| crystal | space group | theory | remark | highest-frequency Γ mode without LO–TO splitting [1/cm] |
|---|---|---|---|---|
| Li$_2$MgNi | Cm | ML-DFT-r2SCAN | without LO-TO splitting | 423 |